Approximate values from a learned model for known or invented materials.

Task: estimate the ML-r²SCAN+rVV10 and r²SCAN result for tetragonal AlLiSiTe4 [#82].
Answer: largest ω_LO among the polar modes 387 cm⁻¹

Task: estimate the ML-DFT (r2SCAN) result for orthorhombic Ag3GeP7 [#59].
Answer: largest ω_LO among the polar modes 445 cm⁻¹

Task: estimate the ML-r²SCAN+rVV10 and r²SCAN result for triclinic AlO3PS [#1].
Answer: largest ω_LO among the polar modes 1216 cm⁻¹

Task: estimate the ML-r²SCAN+rVV10 and r²SCAN result for Mg2Cd3S5 [I-4m2].
Answer: largest ω_LO among the polar modes 390 cm⁻¹

Q: What does ML-DFT (r2SCAN) give for monoclinic Cr3LuO6 [#12]?
A: The largest ω_LO among the polar modes is 728 cm⁻¹.

Q: What does ML-DFT (r2SCAN) give for orthorhombic O5Y2Zr [#62]?
A: The largest ω_LO among the polar modes is 703 cm⁻¹.

Task: estimate the ML-DFT (r2SCAN) result for rhombohedral B2O2S [#155].
Answer: largest ω_LO among the polar modes 1537 cm⁻¹

Task: estimate the ML-r²SCAN and PBEsol+U result for monoclinic In4MnS7Si2 [#5].
Answer: largest ω_LO among the polar modes 569 cm⁻¹